## Sr2GeSe4(010)/Ba2ZnN2(001) interface
ML-r2SCAN+rVV10 with HSE06 band edges results
ΔEc (film relative to the substrate): 0.05 eV

## Ti2CaZnN4 [No. 99]
ML-DFT-r2SCAN results
total intensity of the IR-active modes: 14617 km/mol